Surrogate-model predictions for materials that may not exist:

ML-r2SCAN+rVV10 gives the HfAgTe bilayer (remark: this method failed a lab check) a work of separation of 0.406 J/m². ML-r2SCAN+rVV10 with HSE06 band edges predicts that LaLuO3 (100) covered by TiSi2 (021) [Cmcm] (remark: this method failed a lab check) has an electron barrier of 2.61 eV.